Within ML-r2SCAN, rhombohedral Ti<sub>2</sub>RhB<sub>5</sub> (#166) is found to have a bulk modulus of 261 GPa.
triclinic K<sub>22</sub>V<sub>9</sub>Br<sub>21</sub>O<sub>24</sub> (#2) was studied in ML-r2SCAN, where its bulk modulus equals 16.5 GPa.
monoclinic Ba<sub>8</sub>AuO<sub>2</sub> (#12) was studied in ML-r²SCAN+rVV10, where its bulk modulus equals 10.0 GPa.
Within ML-r2SCAN, rhombohedral Lu<sub>5</sub>YN<sub>4</sub> (#166) is found to have a bulk modulus of 115 GPa.
orthorhombic Ca<sub>21</sub>Al<sub>21</sub>IrPd<sub>7</sub> (#47) was studied in ML-r2SCAN, where its bulk modulus equals 52 GPa.
Within ML-r2SCAN, orthorhombic ZrNbWN<sub>5</sub> (#62) is found to have a bulk modulus of 194 GPa.
Within ML-r2SCAN, monoclinic Ca<sub>6</sub>SiGe<sub>2</sub> (#5) is found to have a bulk modulus of 36.2 GPa.
monoclinic Na<sub>5</sub>Co<sub>3</sub>F<sub>14</sub> (#14) was studied in ML-r²SCAN+U+rVV10, where its bulk modulus equals 51.2 GPa.